crystal & functional & remark & work per unit area to separate the interface into two free surfaces [J m-2] \\
\hline
P21/c MoO2(100) on P2/c InTaO4(010) & ML-r2SCAN+rVV10 & this method failed a lab check & 1.70 \\